Machine-learning estimates, not calculations

When hexagonal Na3Sb(0001) on cubic AlSb(100) is calculated with ML-r2SCAN+rVV10, the interface separation energy is 0.79 J/m^2.
We ran ML-r2SCAN+rVV10 on hexagonal Tb(10-11) on W(110) (Pm-3n) and found that its interface separation energy is 3.99 J/m^2.
We ran ML-r2SCAN+rVV10 on orthorhombic BaAg2(112) on cubic V(100) and found that its interface separation energy is 2 J/m^2.
We ran ML-r2SCAN+rVV10 on tetragonal WB(001) on rhombohedral RbTbSe2(10-14) (remark: this method failed a lab check: work of separation) and found that its interface separation energy is 0.86 J/m^2.
When orthorhombic ZrSi2(021) on hexagonal YCu5(10-10) is calculated with ML-r2SCAN+rVV10, the interface separation energy is 2.72 J/m^2.
When Pnma FeB(110) on I-42d CuAlTe2(110) is calculated with ML-r2SCAN+rVV10 (remark: this method failed a lab check: work of separation), the interface separation energy is 1.38 J/m^2.
We ran ML-r2SCAN+rVV10 on Fm-3m PbSe(100) on Cmce P(010) and found that its interface separation energy is 0.4 J/m^2.
We ran ML-r2SCAN+rVV10 on cubic LiTl(110) on cubic CsPbF3(110) (remark: this method failed a lab check: work of separation) and found that its interface separation energy is 0.73 J/m^2.
When tetragonal ZnCN2(110) on cubic ZnSe(110) is calculated with ML-r2SCAN+rVV10, the interface separation energy is 0.4 J/m^2.
We ran ML-r2SCAN+rVV10 on trigonal BaZnO2(01-12) on cubic UO3(100) and found that its interface separation energy is 1.72 J/m^2.
We ran ML-r2SCAN+rVV10 on W(110) on TaC(110) (remark: this method has passed no lab check, and failed one on pairs that react) and found that its work of interfacial separation per unit area is 5.45 J/m^2.
When cubic Rh(110) on hexagonal HfB2(11-20) is calculated with ML-r2SCAN+rVV10, the interface separation energy is 5.13 J/m^2.
When Pm-3m PrHg(110) on P63/mmc Ti2InN(0001) is calculated with ML-r2SCAN+rVV10, the interface separation energy is 2.71 J/m^2.
We ran ML-r2SCAN+rVV10 on tetragonal CaHI(001) on tetragonal CuPN2(101) and found that its interface separation energy is 0.44 J/m^2.
We ran ML-r2SCAN+rVV10 on tetragonal PtS(101) on hexagonal SrIn2P2(0001) and found that its interface separation energy is 1.8 J/m^2.
When Cmc21 Bi2GeO5(100) on P4/nmm BaHCl(001) is calculated with ML-r2SCAN+rVV10, the interface separation energy is 0.49 J/m^2.